Machine-learning estimates, not calculations

Fm-3m ThGe(100) on I4/mcm Zr2Ni(101) by ML-predicted r²SCAN+rVV10 -> ideal work of separation 2.41 J m⁻²
orthorhombic BiTi8O7(010) covered by orthorhombic Ag3Sn(100) by ML-predicted r²SCAN+rVV10 -> ideal work of separation 1.46 J m⁻²
Pm-3m PaIr3(111) on Fm-3m YP(100) by ML-predicted r²SCAN+rVV10 -> ideal work of separation 2.36 J m⁻²
cubic Mo3Ge(100) covered by cubic TaN(100) by ML-predicted r²SCAN+rVV10 -> ideal work of separation 3.38 J m⁻²
cubic ZrRu(110) covered by γ′-Cu3Al(100) by ML-predicted r²SCAN+rVV10 -> ideal work of separation 3.8 J m⁻²
cubic SrMg(110) covered by bcc Cr(110) by ML-predicted r²SCAN+rVV10 -> ideal work of separation 2.15 J m⁻²
Pbcn W2C(010) on I4/mcm W5Si3(101) by ML-predicted r²SCAN+rVV10 -> ideal work of separation 5.49 J m⁻²
anti-Ruddlesden-Popper Ca4P2O(001) covered by rhombohedral NiS(11-20) by ML-predicted r²SCAN+rVV10 (remark: this method failed a lab check: work of separation) -> ideal work of separation 1.21 J m⁻²
Rh(001)/ZrO2(−111) (baddeleyite type) by ML-predicted r²SCAN+rVV10 (remark: this method failed a lab check: a work of adhesion's change between two substrates) -> ideal work of separation 1.64 J m⁻²
wurtzite-derived Zn2PN3(100) covered by monoclinic ZrS3(001) by ML-predicted r²SCAN+rVV10 -> ideal work of separation 0.46 J m⁻²
tetragonal LaCuOS(001) covered by orthorhombic NiGe(011) by ML-predicted r²SCAN+rVV10 (remark: this method failed a lab check: work of separation) -> ideal work of separation 1.55 J m⁻²
monoclinic ZnSiO3(110) covered by cubic LuMg(100) by ML-predicted r²SCAN+rVV10 (remark: this method failed a lab check: work of separation) -> ideal work of separation 3.01 J m⁻²
cubic CdTe(111)B covered by cubic ZrO2(111) by ML-predicted r²SCAN+rVV10 -> ideal work of separation 0.32 J m⁻²
4H SiC(0001)B covered by cubic LaH2(111) by ML-predicted r²SCAN+rVV10 (remark: this method failed a lab check: work of separation) -> ideal work of separation 3.09 J m⁻²
orthorhombic NdGaO3(110) covered by oP10-CrB4(001) by ML-predicted r²SCAN+rVV10 (remark: this method failed a lab check: work of separation) -> ideal work of separation 1.97 J m⁻²
P4/mmm CoPt(101) on P2/c InTaO4(010) by ML-predicted r²SCAN+rVV10 (remark: this method failed a lab check: work of separation) -> ideal work of separation 1.4 J m⁻²
trigonal BaZnO2(0001) covered by hcp Os(0001) by ML-predicted r²SCAN+rVV10 (remark: this method failed a lab check: work of separation) -> ideal work of separation 1.18 J m⁻²
cubic ZnS(110) covered by orthorhombic Cu3Sn(100) by ML-predicted r²SCAN+rVV10 (remark: this method failed a lab check: work of separation) -> ideal work of separation 0.79 J m⁻²
L12 ScRh3(111) covered by cubic Sc3InN(111) by ML-predicted r²SCAN+rVV10 -> ideal work of separation 4.03 J m⁻²
cubic LaNi2(110) covered by C15 ZrW2(100) by ML-predicted r²SCAN+rVV10 -> ideal work of separation 3.83 J m⁻²
cubic NaCl(100) covered by tetragonal PrOI(001) by ML-predicted r²SCAN+rVV10 -> ideal work of separation 0.23 J m⁻²
Cu3Au(111)/Sn-terminated 211 MAX-structured Zr2SnC(0001) by ML-predicted r²SCAN+rVV10 (remark: this method has passed no lab check, and failed one on pairs that react) -> ideal work of separation 2.32 J m⁻²
WC-type MoP(10-10) covered by cubic ScSb(100) by ML-predicted r²SCAN+rVV10 -> ideal work of separation 1.2 J m⁻²
P6322 SrTa4O11(10-12) on R-3m CsICl2(01-12) by ML-predicted r²SCAN+rVV10 -> ideal work of separation 0.53 J m⁻²
Pm-3m ThRh3(100) on P4/nmm LiOH(001) by ML-predicted r²SCAN+rVV10 (remark: this method failed a lab check: work of separation) -> ideal work of separation 0.61 J m⁻²
Pm-3m BaMoO3(100) on Cmcm La3TaO7(001) by ML-predicted r²SCAN+rVV10 (remark: this method failed a lab check: work of separation) -> ideal work of separation 1.76 J m⁻²
orthorhombic La3TaO7(110) covered by cubic ZnSe(111)A by ML-predicted r²SCAN+rVV10 -> ideal work of separation 1.02 J m⁻²
β-NaN3(01-12) covered by tetragonal Rb2HgO2(001) by ML-predicted r²SCAN+rVV10 -> ideal work of separation 0.2 J m⁻²
CsCl-type ThTe(100) covered by C15 YRh2(111) by ML-predicted r²SCAN+rVV10 -> ideal work of separation 3.69 J m⁻²
rock-salt NdTe(100) covered by orthorhombic PtGe2(010) by ML-predicted r²SCAN+rVV10 -> ideal work of separation 1.38 J m⁻²
rhombohedral ZrCl2(0001) covered by cubic BaZrO3(100) by ML-predicted r²SCAN+rVV10 -> ideal work of separation 0.31 J m⁻²
rock-salt NaI(110) covered by half-Heusler LiZnP(110) by ML-predicted r²SCAN+rVV10 -> ideal work of separation 0.31 J m⁻²